Rough figures, taken from calculations and perturbed at random

approximate DFT (r2SCAN) predicts that Ag_i migration in monoclinic ZrO2 (q = +2, unpaired electrons: 1) has a migration barrier for 3D percolation of 2.56 eV.

approximate DFT (r2SCAN) predicts that Co_i migration in fluorite-type CaF2 (q = +1, unpaired electrons: 2) has a migration barrier for 3D percolation of 1.8 eV.